Rough figures, taken from calculations and perturbed at random

cubic BN, vacancy on the B site / approximate HSE06 (remark: v_B(-3) may not be converged) / -2/-3 thermodynamic level below the CBM: 1.97 eV
ZnTe (space group F-43m), Ca on the Zn site paired with a Zn vacancy with charge -2, zinc-blende / approximate r2SCAN / diffusion barrier (in all three dimensions): 1.76 eV
α-Al2O3, Y occupying one Al site directly beside H at an interstitial site / approximate HSE06 / +1/-1 level, VBM-referenced: 5.19 eV
wurtzite GaN, P on N's site next to interstitial N / approximate HSE06 / E(0/-1) − E_VBM: 3.39 eV
TiO2, Zn in interstitial configuration, q = +2, rutile / approximate HSE06 / hopping barrier for long-range diffusion (along [0 0 1]): 0.1 eV
2H-WSe2 (space group P63/mmc), Nb at a W site paired with the W vacancy / approximate HSE06 / binding energy (positive if they attract) (between neutral defects): 0.66 eV
bulk 2H-MoS2, O_S substitution next to a V_S vacancy / approximate HSE06 / complex binding energy, O_S(0) + v_S(0) → O_S–v_S(0): 0.03 eV
4H-SiC, Ti substituting for Si as a nearest neighbour of a single N interstitial / approximate HSE06 (remark: Ti_Si–N_i can rearrange into a lower defect) / transition level for 0/-1 relative to the VBM: 2.3 eV
c-In2O3, Sn in place of one In atom beside Mo substituting for In / approximate HSE06 / binding energy (positive if they attract) (Mo_In(+2) + Sn_In(+1) → Mo_In–Sn_In(+3)): -1.25 eV
β-Si3N4 (space group P63/m), one B atom in place of a host Si atom immediately neighbouring Mg on the Si sublattice / approximate HSE06 / transition level above valence band (-2/-3): 2.9 eV
bixbyite Y2O3, Ge on Y's site / approximate HSE06 / +1/-1 thermodynamic level below the CBM: 1.97 eV
zinc-blende GaAs (space group F-43m), Ga-on-As substitution in the first coordination shell of the B-on-Ga substitution / approximate HSE06 (remark: B_Ga–Ga_As(-2) can rearrange into a lower defect; B_Ga–Ga_As can rearrange into a lower defect) / binding energy for E_F pinned at the conduction band's bottom: 0.19 eV